Machine-learning estimates for real and hypothetical materials.

Compound; Symmetry; Theory; Estimated bandgap energy [eV]
orthorhombic BaCaAgInAs2H2; Pmna; ML-r²SCAN; 1.10